Q: What does ML-DFT-r2SCAN give for IrHoSb (P-62m)?
A: The G is 58 GPa.

Task: estimate the ML-DFT-r2SCAN result for PtRh4Ti5 (P4/mmm).
Answer: G 64 GPa